Estimates only: a machine-learned model predicted what each named method would give, and no value below is a calculation or measurement. Some random noise has been added.

For the segregation energy (negative when the best interface site is more stable than a site inside the semiconductor) for the PtIn<sub>2</sub>/Si(001) interface with the C_i defect (remark: an idealized interface), the ML-predicted DFT-r2SCAN value is -1.8 eV.
Result for an interface between VN and Si(111) containing the C_Si substitutional defect (remark: an idealized interface), ML-predicted DFT-r2SCAN level, bulk-to-interface transfer energy (dopant energy at the best interface site minus that in the semiconductor): -0.56 eV.
Estimated best-site segregation energy (interface minus semiconductor interior) for the a-B<sub>0.9</sub>Hf<sub>0.1</sub>O<sub>1.55</sub>/Si(001) heterointerface hosting a single Zr interstitial (remark: an idealized interface; a learned potential made the glass) (ML-predicted DFT-r2SCAN): about -0.5 eV.
We consider a single Sc interstitial at the interface of Si(110) with an overlayer of Nb (remark: an idealized interface), for which the ML-predicted DFT-r2SCAN interfacial segregation energy is -2.18 eV.
Checked the ML-predicted DFT-r2SCAN bulk-to-interface segregation energy for the Pt_i defect at the Ge(001) face beneath a layer of Ti<sub>5</sub>Si<sub>3</sub> (remark: an idealized interface) and got about -2.85 eV.
If ML-predicted DFT-r2SCAN is used for interstitial Cu where Mo<sub>3</sub>Si (A15) meets Si(110) (remark: an idealized interface), the resulting interfacial segregation energy (energy at the preferred interface site, taking the semiconductor interior as zero) is -1.73 eV.
The ML-predicted DFT-r2SCAN prediction for the minimum segregation energy (interface minus semiconductor interior, at the most favourable site) of interstitial Pt at the plane of contact between Ru and SiGe(110) (remark: an idealized interface) is -1.94 eV.
Evaluating the segregation energy (energy change on moving the dopant from inside the semiconductor to its most stable interface site) for Ga on a host lattice site at the boundary between SiGe(110) and a film of Pb (fcc) (remark: an idealized interface) with ML-predicted DFT-r2SCAN gives -0.5 eV.
The short answer is that the ML-predicted DFT-r2SCAN solute segregation energy (energy with the dopant at its preferred interface site less that with it in the semiconductor) for one Pd atom in an interstitial position at the plane of contact between Pd and Ge(001) (remark: an idealized interface) is -1.5 eV.
The ML-predicted DFT-r2SCAN dopant segregation energy (best interface site relative to the semiconductor interior, negative if the interface is preferred) for a single H interstitial at the interface between Ni and Si(001) (remark: an idealized interface) is about -1.3 eV.
In ML-predicted DFT-r2SCAN, the interface segregation energy (lowest-energy interface site minus semiconductor bulk site) associated with Te on the Si sublattice where HfGa<sub>3</sub> meets Si(110) (remark: an idealized interface) is -2.1 eV.
At the ML-predicted DFT-r2SCAN level, the segregation energy per atom (most stable interface position minus a position inside the semiconductor) for Nb at an interstitial site at the boundary between Si(001) and a film of Ir (fcc) (remark: an idealized interface) is about -2.61 eV.
